Estimated by a model fitted to DFT

## Si2N2O [Cmc21], migration of interstitial Hf, orthorhombic, charge +1
ML-predicted r2SCAN results
energy barrier for diffusion (excluding formation): 1.12 eV

## monoclinic ZrO2, nearest-neighbour pair of Te substituting for O and Al occupying one Zr site
ML-predicted HSE06 results
Fermi-level-dependent binding energy at the host's own trapped hole's level: 3.15 eV

## 4H-SiC, vacancy-mediated Ru_Si (V_Si partner), q = 0
surrogate r2SCAN results
migration barrier: 4.99 eV

## β-Si3N4, Ti_Si substitution paired with a Na_i interstitial
ML-predicted HSE06 results
fixed-charge binding energy (q = +1): 0.21 eV

## monoclinic HfO2, In_Hf-Nb_Hf pair
surrogate HSE06 results
equilibrium binding energy at mid-gap: 0.34 eV

## alpha-quartz SiO2 [P3221], Hf_Si substitutional defect and substitutional Ag on the Si site side by side
ML-predicted HSE06 results
binding energy when E_F lies at mid-gap: 0.42 eV

## corundum (Al2O3), first-neighbour pair formed by a single Be atom replacing Al and the Ti-on-Al substitution
ML-predicted HSE06 results
fixed-charge binding energy for Be_Al(-1) + Ti_Al(0) → Be_Al–Ti_Al(-1): 0.21 eV

## quartz-type GeO2, first-neighbour pair formed by the Lu-on-Ge substitution and the Al_Ge substitutional defect
ML-estimated HSE06 results
complex binding energy for total charge -1: 0.65 eV

## wurtzite GaN, single Al atom replacing Ga and a single Na atom replacing Ga on neighbouring sites
surrogate HSE06 results
remark: shallow levels aren't counted
0/-1 charge-state transition energy above the VBM: 0.59 eV

## wurtzite ZnO [P63mc], Mg_Zn-Sc_Zn complex
ML-predicted HSE06 results
neutral complex dissociation energy: 0.02 eV

## NiSi2 [Fm-3m], Al_Si–V_Si complex, fluorite-type
surrogate r2SCAN results
energy barrier for diffusion (excluding formation): 1.74 eV

## cubic diamond (C), complex formed by vanadium in an interstitial position and substitutional Ga
ML-predicted HSE06 results
binding energy Eb for p-type limit, EF = Ev (positive = bound): 2.23 eV

## bulk 2H-MoS2, Se in place of one S atom next to Si in place of one Mo atom
ML-HSE06 results
remark: shallow levels aren't counted
0/-1 level below the conduction band minimum: 1.12 eV

## ZrSiO4 [I41/amd], nearest-neighbor pair of a Lu atom occupying a Si site and Al on the Si site
ML-HSE06 results
binding energy for Al_Si(-1) + Lu_Si(0) → Al_Si–Lu_Si(-1): 0.2 eV

## rhombohedral LaAlO3, nearest-neighbor pair of a V_O vacancy and a B_La substitution
ML-HSE06 results
remark: shallow levels aren't counted
ε(-2/-3) referenced to the valence band edge: 5.25 eV

## rutile SnO2, 1NN complex of a single Be atom replacing Sn with Ti on the Sn sublattice
estimated HSE06 results
energy gain upon Be_Sn(-2) + Ti_Sn(0) → Be_Sn–Ti_Sn(-2): 0.24 eV

## AlN, O atom occupying a N lattice site neighboring a vanadium interstitial
surrogate HSE06 results
association energy (positive = bound) for (O_N–vanadiumᵢ)⁺ from O_N⁺ + vanadiumᵢ⁰: 0.5 eV

## NiSi [Pnma], vacancy-mediated Te diffusion, orthorhombic, on Ni's site, paired with a vacancy of Ni
surrogate r2SCAN results
kinetic barrier to long-range diffusion: 2.43 eV

## In2O3, mobile interstitial Mn, q = +1, bixbyite
ML-predicted HSE06 results
migration barrier: 0.68 eV

## zinc-blende GaP [F-43m], 1NN complex of substitutional W on the Ga site with substitutional W on the Ga site
ML-HSE06 results
remark: shallow levels aren't counted
transition level for +2/+1 relative to the VBM: 0.97 eV

## silicon, Te occupying one Si site and a single Li interstitial side by side
estimated HSE06 results
remark: shallow levels aren't counted
ε(+3/+2) − E_V: 0.23 eV

## zinc-blende CdTe, Co_int, q = +3
ML-HSE06 results
diffusion barrier: 0.75 eV

## cubic BAs, complex of a single In atom replacing B and interstitial H at nearest-neighbour separation
surrogate HSE06 results
binding energy (positive if they attract) (In_B(0) + H_i(+1) → In_B–H_i(+1)): 0.39 eV

## zinc-blende GaAs [F-43m], Sn_Ga-Y_Ga pair
ML-HSE06 results
binding energy (positive if they attract) (between neutral defects): -0.01 eV

## 2H-WS2 [P63/mmc], interstitial H next to interstitial vanadium (V, which isn't a vacancy)
ML-predicted HSE06 results
pair binding energy for Fermi energy at the valence band edge (positive if bound): -0.2 eV

## Hf0.5Zr0.5O2 in hafnia's polar orthorhombic form, with Hf and Zr in alternate (001) planes, In_Zr substitutional defect in the first coordination shell of the O vacancy
surrogate HSE06 results
remark: shallow levels aren't counted
ε(+1/-1) − E_V: 3.74 eV

## cuprite Cu2O, C in place of one O atom next to S at an O site
ML-predicted HSE06 results
remark: shallow levels aren't counted
ε(+1/0) above the valence band maximum: 0.46 eV

## fluorite CeO2, Se in place of one O atom beside a Mg_Ce substitution
surrogate HSE06 results
remark: shallow levels aren't counted
transition level above valence band (+6/+4): 0.54 eV

## zinc-blende AlAs, substitutional Ba on the Al sublattice next to an O atom occupying an As site
estimated HSE06 results
remark: shallow levels aren't counted
ε(+2/+1) referenced to the valence band edge: 0.08 eV

## zinc-blende ZnTe, Sb substituting for Zn and the Cl_Te substitutional defect on neighbouring sites
ML-HSE06 results
binding energy when E_F lies at mid-gap: 0.71 eV

## rutile TiO2, diffusing Mn interstitials in the +2 charge state
ML-r2SCAN results
migration barrier: 0.93 eV

## Sc2O3, Te_O–V_O complex in charge state +2, bixbyite
estimated HSE06 results
rate-limiting migration barrier: 2.9 eV